# ML estimates for known or invented materials (not first-principles results)

Hf3AlSiC5 in P63 / ML-DFT (r2SCAN) (remark: without LO-TO splitting) / ω_max(Γ): 833 cm⁻¹
orthorhombic LiY(SO4)2 in P2_12_12_1 / ML-DFT (r2SCAN) (remark: without LO-TO splitting) / ω_max(Γ): 1266 cm⁻¹
triclinic Mg7CdCu8O16 in P-1 / ML-DFT (r2SCAN) (remark: without LO-TO splitting) / ω_max(Γ): 607 cm⁻¹
hexagonal V4AuSnC2 in P-6m2 / ML-DFT (r2SCAN) (remark: without LO-TO splitting) / ω_max(Γ): 614 cm⁻¹
rhombohedral Zn4Cd4Po3SeS4 in R3m / ML-r2SCAN+rVV10 (remark: without LO-TO splitting) / ω_max(Γ): 303 cm⁻¹
CaMnTeO6 in P312 / ML-DFT (r2SCAN) (remark: without LO-TO splitting) / ω_max(Γ): 703 cm⁻¹
orthorhombic YIrGa2 in Cmcm / ML-DFT (r2SCAN) (remark: without LO-TO splitting) / ω_max(Γ): 216 cm⁻¹
monoclinic ScGaS3 in P2_1/c / ML-DFT (r2SCAN) (remark: without LO-TO splitting) / ω_max(Γ): 410 cm⁻¹